ML-r2SCAN+rVV10 with HSE06 band edges gives I4/mmm MoSi2(101) on Pnna SnWO4(010) (remark: this method failed a lab check) an electron Schottky barrier of 0.28 eV.
ML-r2SCAN+rVV10 gives Si0.65Na0.24Ti0.11O1.64 glass (remark: a learned potential made the glass) a ΔEf of -2.90 eV/atom.
ML-r2SCAN predicts that Pb4Sn2Sb2O13 (C2221) has a mh of 2.40 m₀.
ML-r2SCAN predicts that Ti3CrB7 (Cmcm) has an incompressibility of 261 GPa.
ML-r2SCAN gives the (10-11) surface plane of RuGe64 (R-3m, no. 166) a surface energy per unit area of 1.07 J/m^2.
ML-r2SCAN, quasi-harmonic to first order predicts that Y11Pt9Ru4 (Cmmm, no. 65) has a r²SCAN orientation-averaged coefficient of linear thermal expansion at 300 K of 9.9 ppm/K.
ML-r2SCAN+rVV10 predicts that BaAl2SiSe6 (Cmcm, no. 63) has a mh of 1.16 m₀.
ML-r2SCAN predicts that Fe3Cr/a-ZrO2 (remark: a learned potential made the glass) has a rigid work of separation of 2.59 J/m^2.
ML-DD-RSH-CAM predicts that Ga-site Cu in Ni4Ga6O13 (I-43m, no. 217) (remark: further charges may be stable) has a transition level ε(0/+1) measured from the VBM of 0.93 eV.
ML-r2SCAN gives Al4Zn2PdAu7 (P4/mmm, no. 123) an incompressibility of 138 GPa.
ML-r2SCAN gives HfNb/a-Al2O3 (remark: a learned potential made the glass; this method failed a lab check) an effective work function of the metal on the dielectric of 3.71 eV.
ML-r2SCAN+rVV10 with HSE06 band edges predicts that Ir(001) on Sn-ended SrSnO3(010) (orthorhombic perovskite structure) has an electron Schottky barrier of 1.37 eV.
ML-r2SCAN+rVV10 gives the Au(111)–1L HfSe2 interface an unrelaxed W_sep of 0.58 J/m^2.
ML-r2SCAN predicts that Sc2MoO3(SeO3)3 (P-1, no. 2) has a low-frequency dielectric constant of 11.4.
ML-r2SCAN with HSE06 band edges predicts that the HfOs/O-terminated diamond(111) interface (remark: this method failed a lab check) has an electron Schottky barrier of 3.84 eV.
ML-revTPSS predicts that Sc8OsGe7O28 (Cm) has an estimated energy band gap of 0.73 eV.